Calculated results with some random noise added

2H-molybdenum(IV) sulfide in P6₃/mmc, S monovacancy
functional: approximate hybrid DFT (HSE06)
trap level E_t − E_v (1−/0): 1.45 eV

zinc-blende Si₀.₅Ge₀.₅, defect pair of a Ge monovacancy and Sb at the Si position, ordered alloy
functional: approximate hybrid DFT (HSE06)
remark: Sb_Si–v_Ge(0) can rearrange into a lower defect; Sb_Si–v_Ge(-1) can rearrange into a lower defect; Sb_Si–v_Ge can rearrange into a lower defect
trap level E_t − E_v (1−/0): 0.1 eV

m-hafnium dioxide, defect pair of Lu at the Hf position and C at the O position
functional: approximate hybrid DFT (HSE06)
trap level E_t − E_v (0/2+): 3.35 eV

hexagonal lanthanum(III) oxide, defect pair of Hf at the La position and Al at the La position
functional: approximate hybrid DFT (HSE06)
remark: the host may rearrange around Al_La–Hf_La(+2)
trap level E_t − E_v (1+/2+): 0.72 eV